Estimated by a model fitted to DFT

Q: What does ML-predicted HSE06 give for a vanadium interstitial defect adjacent to boron at the hafnium position in zircon-type hafnium silicate?
A: The complex binding energy for neutral pair from neutral constituents (positive if bound) is 6.58 eV.

Q: What does ML-HSE06 give for S on C's site next to Se on C's site in C (Fd-3m)?
A: The binding energy (positive if they attract) (between neutral defects) is 2.41 eV.

Task: estimate the ML-predicted HSE06 result for the gallium vacancy beside sulfur substituting for nitrogen in wurtzite GaN (P63mc).
Answer: neutral complex dissociation energy 4.02 eV

Task: estimate the ML-HSE06 result for the K_In-N_P complex in zinc-blende InP.
Answer: pair binding energy at total charge -2 0.76 eV

Q: What does ML-estimated HSE06 give for the As_Hf-F_i complex in m-HfO2?
A: The neutral-state association energy is 2.84 eV.

Q: What does ML-HSE06 give for the Cd_Al-Co_i complex in sapphire (Al2O3)?
A: The E_B (neutral) is 6.43 eV.

Q: What does ML-estimated HSE06 give for Ag at a Si site paired with an extra, interstitial N atom in diamond cubic Si (Fd-3m)?
A: The binding energy (positive if they attract) (Fermi level at mid-gap) is 1.45 eV.

Q: What does surrogate HSE06 give for F on O's site next to interstitial Cu in alpha-quartz SiO2?
A: The binding energy at E_F = mid-gap is 0.01 eV.

Task: estimate the ML-estimated HSE06 result for the 1NN complex of a single Zr atom replacing Ti with substitutional Se on the O site in rutile TiO2 (P42/mnm).
Answer: binding energy in the neutral charge state -0.19 eV

Task: estimate the ML-predicted HSE06 result for the nearest-neighbour pair of the P-on-Te substitution and the Be-on-Zn substitution in zinc-blende ZnTe.
Answer: stabilization energy of the pair in Be_Zn(0) + P_Te(-1) → Be_Zn–P_Te(-1) 0.05 eV

Task: estimate the surrogate HSE06 result for a complex of Li on the Ga site and a Fe interstitial in monoclinic Ga2O3.
Answer: stabilization energy of the pair in Li_Ga(-2) + Fe_i(+2) → Li_Ga–Fe_i(0) 2.73 eV

Task: estimate the ML-estimated HSE06 result for Ga at a site normally held by Al directly beside substitutional Ba on the Al site in wurtzite AlN.
Answer: binding energy of the pair in charge state 0 0.11 eV

Task: estimate the ML-predicted HSE06 result for the Ba_Ga-Be_Ga pair in zinc-blende GaAs.
Answer: binding energy at E_F = mid-gap 0.1 eV

Q: What does surrogate HSE06 give for an extra, interstitial H atom beside Li substituting for Zr in zircon (ZrSiO4)?
A: The neutral-state association energy is 6.38 eV.

Task: estimate the ML-estimated HSE06 result for Hf substituting for Si next to Zn on the Si site in orthorhombic Si2N2O.
Answer: neutral-state association energy 0.57 eV

Task: estimate the surrogate HSE06 result for substitutional Mo on the Zr site and Fe at an interstitial site side by side in m-ZrO2.
Answer: neutral binding energy 0.35 eV

Task: estimate the ML-predicted HSE06 result for Re at a Mg site beside a Ga_Mg substitution in rock-salt MgO.
Answer: association energy for Ga_Mg(-1) + Re_Mg(-1) → Ga_Mg–Re_Mg(-2) 0.37 eV

Q: What does estimated HSE06 give for In on the Hf sublattice and the La_Hf substitutional defect on neighbouring sites in HfZrO4 (Pc) (an ordered alloy)?
A: The binding energy (positive if they attract) (Fermi level at the conduction band's bottom) is -0.11 eV.

Task: estimate the ML-predicted HSE06 result for W occupying one Sc site as a nearest neighbour of Cd occupying one Sc site in cubic Sc2O3 (Ia-3).
Answer: energy lowering upon pairing, Cd_Sc(-1) + W_Sc(+2) → Cd_Sc–W_Sc(+1) 0.71 eV

Q: What does ML-estimated HSE06 give for the 1NN complex of a single C atom replacing O with substitutional C on the La site in A-La2O3?
A: The energy released by the reaction C_La(-3) + C_O(-2) → C_La–C_O(-5) is 1.45 eV.

Q: What does estimated HSE06 give for substitutional Mg on the Sn site with one B atom in place of a host Sn atom as its nearest neighbour in rutile SnO2?
A: The complex binding energy with E_F at the conduction band's bottom is -0.44 eV.

Q: What does estimated HSE06 give for interstitial H next to interstitial Zn in wurtzite ZnO (P63mc)?
A: The binding energy for H_i(+1) + Zn_i(+2) + 2 e⁻ → H_i–Zn_i(+1) is -0.23 eV.

Q: What does ML-predicted HSE06 give for the 1NN complex of Ag at a site normally held by Zn with the C-on-Zn substitution in zinc-blende ZnS?
A: The binding energy (Fermi level at the valence band's top) is 0.54 eV.

Task: estimate the estimated HSE06 result for As on O's site next to In on O's site in bixbyite In2O3.
Answer: binding energy for E_F pinned at mid-gap 0.92 eV

Task: estimate the ML-HSE06 result for Al replacing a Si atom next to substitutional Ti on the C sublattice in 3C-SiC.
Answer: binding energy (positive if they attract) (between neutral defects) 1.48 eV

Task: estimate the ML-predicted HSE06 result for Hf on Ca's site next to Y on Ca's site in fluorite CaF2.
Answer: pair binding energy (Hf_Ca(0) + Y_Ca(-1) → Hf_Ca–Y_Ca(-1)) 0.53 eV

Q: What does estimated HSE06 give for a single P atom replacing Si and Be on the Si sublattice on neighbouring sites in β-Si3N4?
A: The binding energy (positive if they attract) (Be_Si(-2) + P_Si(-1) → Be_Si–P_Si(-3)) is -0.5 eV.

Q: What does ML-estimated HSE06 give for one Ga atom in place of a host O atom immediately neighbouring one Li atom in place of a host Al atom in rhombohedral LaAlO3?
A: The binding energy at E_F = the conduction band's bottom is -0.73 eV.

Q: What does estimated HSE06 give for a single P atom replacing Ge in the first coordination shell of a single Zr atom replacing Ge in quartz-type GeO2?
A: The association energy for P_Ge(-1) + Zr_Ge(0) → P_Ge–Zr_Ge(-1) is 1.12 eV.

Q: What does ML-predicted HSE06 give for the S-on-Si substitution as a nearest neighbour of a single Se atom replacing Ge in SiGe, ordered as zinc blende (the real alloy is random)?
A: The binding energy for all-neutral constituents is 1.61 eV.

Q: What does ML-HSE06 give for Te at a Cd site beside S replacing a Te atom in zinc-blende CdTe?
A: The binding energy of the neutral pair is 0.33 eV.

Task: estimate the ML-HSE06 result for a single In atom replacing Ge immediately neighbouring one Na atom in an interstitial position in Ge-I.
Answer: pair binding energy for a Fermi level at mid-gap 0.42 eV